Surrogate-model predictions

| Compound | System | Theory | Result |
|---|---|---|---|
| rhombohedral YOF | migration of the $\mathrm{Ta_{Y}}$–$\mathrm{Va_{Y}}$ pair, q=-1 | estimated DFT-r2SCAN | migration barrier 3.51 eV |
| α-Al$_2$O$_3$ | Ga–Cr complex ($\mathrm{Ga_{Al}}$–$\mathrm{Cr_{i}}$) | ML-predicted DFT-HSE06 | E$_b$ (($\mathrm{Ga_{Al}}$-$\mathrm{Cr_{i}}$)$^{•}$ formed from $\mathrm{Ga_{Al}}^{×}$ + $\mathrm{Cr_{i}}^{•}$, isolated defects minus complex) 0.13 eV |